Values estimated by a neural network for known or invented materials (not first-principles results):

| crystal | symmetry | theory | interband ε2 at 0.5 eV |
|---|---|---|---|
| Au5Sb3 | Cmmm | ML-r²SCAN | 121 |
| Ti6NiBi2Mo3P | I-42m | ML-r²SCAN | 60 |
| Nb2Os | Fdd2, orthorhombic | ML-r²SCAN | 102 |
| KCuAl10 | Pmmm, orthorhombic | ML-r²SCAN | 124 |
| Ba13Cu2AgN5 | P-1, triclinic | ML-r²SCAN+rVV10 | 21.7 |
| ordered Ba0.8Ca0.2Ir | P4/mmm, tetragonal | ML-r²SCAN | 25.6 |
| In2BiSb3 | P2/m, monoclinic | ML-r²SCAN+rVV10 | 79 |
| NbRh2Ir | Amm2, orthorhombic | ML-r²SCAN | 33.6 |
| Nb14AlCu25Rh14 | C2/m | ML-r²SCAN | 66 |
| Zr6RuIr | I4/mmm, tetragonal | ML-r²SCAN | 89 |
| MgAg2NiGe2 | P21/m, monoclinic | ML-r²SCAN | 73 |
| Rh5Zn3 | Cmmm, orthorhombic | ML-r²SCAN | 124 |
| NbVZnC | P63mc, hexagonal | ML-r²SCAN | 60 |
| Sr6Ga3NiPd9 | I41/amd | ML-r²SCAN | 75 |
| Sr4Ca2AgSb3 | Pmma, orthorhombic | ML-r²SCAN+rVV10 | 6.9 |
| Y8Sn16Sb12P3Se9 | R-3m | ML-r²SCAN | 9.5 |
| YTaNi4 | Imma | ML-r²SCAN | 82 |
| Tl4In4Ga2Co3 | C2/m, monoclinic | ML-r²SCAN | 67 |
| Ba8PdMg2In | P2/m | ML-r²SCAN | 52 |
| YMg2Pt | Cmcm, orthorhombic | ML-r²SCAN | 70 |
| MgGeSn | P21/c, monoclinic | ML-r²SCAN | 27.2 |
| Ti2Zn2GaMn | P21/c | ML-r²SCAN | 59 |
| Pd2AgAu | R-3m, rhombohedral | ML-r²SCAN | 44.3 |
| La5AuSn3 | P63/mcm, hexagonal | ML-r²SCAN | 36.9 |